# Properties predicted by machine learning for materials that may not exist (not simulated directly)

ML-r2SCAN+rVV10 with HSE06 band edges gives a Bi (01-12) contact to MoS2 monolayer (remark: this method failed a lab check) a barrier height ΦBn of 0.35 eV.
ML-r2SCAN+rVV10 with HSE06 band edges gives monolayer GeSe on Pt(110) (remark: this method failed a lab check) a barrier height ΦBn of 0.90 eV.
ML-r2SCAN+rVV10 with HSE06 band edges predicts that a Td-MoTe2 contact to GaSe monolayer (remark: this method failed a lab check) has a barrier height ΦBn of 1.35 eV.
ML-r2SCAN+rVV10 with HSE06 band edges predicts that monolayer arsenene on Cd(10-10) (remark: this method failed a lab check) has a barrier height ΦBn of 0.61 eV.
ML-r2SCAN+rVV10 with HSE06 band edges predicts that a Cd (0001) contact to ZrNCl monolayer (remark: this method failed a lab check) has a barrier height ΦBn of 0.12 eV.
ML-r2SCAN+rVV10 with HSE06 band edges gives a Sb (0001) contact to ZrS2 monolayer (remark: this method failed a lab check) a barrier height ΦBn of 0.25 eV.
ML-r2SCAN+rVV10 with HSE06 band edges gives a Fe (110) contact to PbI2 monolayer (remark: this method failed a lab check) a barrier height ΦBn of 0.66 eV.
ML-r2SCAN+rVV10 with HSE06 band edges gives a PdBi2 contact to PdS2 monolayer (remark: this method failed a lab check) a barrier height ΦBn of 0.40 eV.
ML-r2SCAN+rVV10 with HSE06 band edges predicts that a TiN (110) contact to WSSe monolayer (Se side down) (remark: this method failed a lab check) has a barrier height ΦBn of 0.47 eV.
ML-r2SCAN+rVV10 with HSE06 band edges gives a Pd (100) contact to GeS monolayer (remark: this method failed a lab check) a barrier height ΦBn of 0.99 eV.
ML-r2SCAN+rVV10 with HSE06 band edges gives a CuZn (110) contact to BiOI monolayer (remark: this method failed a lab check) a barrier height ΦBn of -0.32 eV.
ML-r2SCAN+rVV10 with HSE06 band edges predicts that a TiTe2 contact to BiOBr monolayer (remark: this method failed a lab check) has a barrier height ΦBn of 0.13 eV.
ML-r2SCAN+rVV10 with HSE06 band edges predicts that a Cd (0001) contact to ZrSe2 monolayer (remark: this method failed a lab check) has a barrier height ΦBn of 0.21 eV.
ML-r2SCAN+rVV10 with HSE06 band edges predicts that a Cu (100) contact to HfS2 monolayer (remark: this method failed a lab check) has a barrier height ΦBn of 0.29 eV.
ML-r2SCAN+rVV10 with HSE06 band edges gives an AuIn2 (111) contact to HfSe2 monolayer (remark: this method failed a lab check) a barrier height ΦBn of 0.21 eV.
ML-r2SCAN+rVV10 with HSE06 band edges predicts that an Ag (110) contact to GeSe monolayer (remark: this method failed a lab check) has a barrier height ΦBn of 0.74 eV.
ML-r2SCAN+rVV10 with HSE06 band edges predicts that monolayer PtSe2 on Au(110) (remark: this method failed a lab check) has a barrier height ΦBn of 0.79 eV.
ML-r2SCAN+rVV10 with HSE06 band edges gives a Mo (111) contact to MoSi2N4 monolayer (remark: this method failed a lab check) a barrier height ΦBn of -0.05 eV.
ML-r2SCAN+rVV10 with HSE06 band edges predicts that a Hf (0001) contact to PtS2 monolayer (remark: this method failed a lab check) has a barrier height ΦBn of 1.85 eV.
ML-r2SCAN+rVV10 with HSE06 band edges predicts that a Ru (10-10) contact to MoS2 monolayer (remark: this method failed a lab check) has a barrier height ΦBn of 0.83 eV.
ML-r2SCAN+rVV10 with HSE06 band edges gives an Ag (100) contact to PdS2 monolayer (remark: this method failed a lab check) a barrier height ΦBn of 0.45 eV.
ML-r2SCAN+rVV10 with HSE06 band edges gives monolayer InSe on VS2 (remark: this method failed a lab check) a barrier height ΦBn of 1.40 eV.
ML-r2SCAN+rVV10 with HSE06 band edges predicts that a HfN (100) contact to PbI2 monolayer (remark: this method failed a lab check) has a barrier height ΦBn of 0.51 eV.
ML-r2SCAN+rVV10 with HSE06 band edges predicts that a HfN (100) contact to WSi2N4 monolayer (remark: this method failed a lab check) has a barrier height ΦBn of -0.02 eV.
ML-r2SCAN+rVV10 with HSE06 band edges predicts that a CoSi2 (110) contact to GaTe monolayer (remark: this method failed a lab check) has a barrier height ΦBn of 0.64 eV.
ML-r2SCAN+rVV10 with HSE06 band edges gives a V (110) contact to SnSe2 monolayer (remark: this method failed a lab check) a barrier height ΦBn of 0.58 eV.
ML-r2SCAN+rVV10 with HSE06 band edges gives a W (110) contact to ZrNCl monolayer (remark: this method failed a lab check) a barrier height ΦBn of 0.08 eV.
ML-r2SCAN+rVV10 with HSE06 band edges predicts that a ZrSiSe contact to BiOI monolayer (remark: this method failed a lab check) has a barrier height ΦBn of 0.11 eV.
ML-r2SCAN+rVV10 with HSE06 band edges predicts that monolayer HfSe2 on Ru(0001) (remark: this method failed a lab check) has a barrier height ΦBn of 0.26 eV.
ML-r2SCAN+rVV10 with HSE06 band edges gives monolayer WSi2N4 on Mg(10-10) (remark: this method failed a lab check) a barrier height ΦBn of 0.44 eV.
ML-r2SCAN+rVV10 with HSE06 band edges predicts that a Fe (110) contact to SnS monolayer (remark: this method failed a lab check) has a barrier height ΦBn of 0.95 eV.
ML-r2SCAN+rVV10 with HSE06 band edges predicts that an IrTe2 contact to HfSe2 monolayer (remark: this method failed a lab check) has a barrier height ΦBn of 0.30 eV.